Surrogate-model predictions

R-3m MoB2(01-12) on Pnma TlAgTe(101) by surrogate r²SCAN+rVV10 (remark: this method failed a lab check: work of separation) → work of interfacial separation 1.39 J m⁻²
Nb3Te(110) with a ZrW2(110) overlayer by surrogate r²SCAN+rVV10 → work of interfacial separation 7 J m⁻²
LuRh2(110) with a NbGa3(112) overlayer by surrogate r²SCAN+rVV10 → work of interfacial separation 3.43 J m⁻²
Sb2Te(0001) with a Re(10-10) overlayer by surrogate r²SCAN+rVV10 → work of interfacial separation 2.11 J m⁻²
Cu(100) with an In(101) overlayer by surrogate r²SCAN+rVV10 → work of interfacial separation 2.13 J m⁻²
TaN(10-10) (P-62m) with a hexagonal La(0001) overlayer by surrogate r²SCAN+rVV10 → work of interfacial separation 3.41 J m⁻²
R-3m Pt2Te3(0001) on Pm-3n V3Ge(111) by surrogate r²SCAN+rVV10 → work of interfacial separation 2.41 J m⁻²
LiF(110) with a Sr(111) overlayer by surrogate r²SCAN+rVV10 (remark: this method failed a lab check: a work of adhesion's change between two substrates) → work of separation (WoS) 0.52 J m⁻²
NiB(010) with a FePt(001) overlayer by surrogate r²SCAN+rVV10 → work of interfacial separation 4.23 J m⁻²
1T'-MoTe2(001) with a RhSi(100) overlayer by surrogate r²SCAN+rVV10 → work of interfacial separation 0.79 J m⁻²
PtSi(100) with a Co2FeAl(111) overlayer by surrogate r²SCAN+rVV10 → work of interfacial separation 4.47 J m⁻²
corundum-structured Ga2O3(0001) with a Pd(111) overlayer by surrogate r²SCAN+rVV10 (remark: this method failed a lab check: a work of adhesion's change between two substrates) → work of separation (WoS) 1.45 J m⁻²